Estimates, from a fitted model

# ML-estimated electron work function [eV]; ML-estimated formation enthalpy [eV per atom]
NbB12 | 5.1 -0.19
Sr0.3La0.7B6 | 2.5 -0.49
Cs1.99Ag0.01Te | 2.3 -1.2
Zr0.5Ti0.5C0.91 | 4.1 -1.0
CrSbS4 | 4.8 -0.51
SnAs2S6 | 5.1 -0.25
La0.37Yb0.63B6 | 2.9 -0.52
InS2 | 4.8 -0.58
La0.53Ca0.47B6 | 2.8 -0.46
Ir0.8554Y0.0546Se2 | 5.1 -0.48
BaLi2PbSe4 | 5.0 -1.2
BeH4N2 | 4.7 -0.52
Au2CeCa | 2.9 -0.75
As2Ca2Fe | 2.7 -1.0
WCo | 4.9 -0.01
Ba5Sb4 | 2.9 -1.2
K0.02Na0.98FeAs | 2.4 -0.39
Ti5Si2C3 | 4.4 -0.9
V0.25Nb0.75 | 4.1 -0.03
Mn2RbSb2 | 2.4 -0.35
Y0.1La0.9B6.09 | 3.0 -0.54
Bi2Ru2O | 4.4 -0.28
WSb2 | 4.7 0.06
La0.42Sr2.58Mn2O7 (space group I4/mmm) | 4.5 -2.7
BiCoSe | 4.5 -0.24
ZnCNO | 5.1 -0.70
NiCe2O4 | 3.1 -3.1
Ca2O | 2.9 -2.1
Gd0.2La0.8GaO3 | 4.5 -3.1
Bi4InSe7 | 5.4 -0.36
B0.05Al0.95 (space group Fm-3m) | 4.1 -0.05
Be0.18Sn1.82O2 | 5.0 -1.5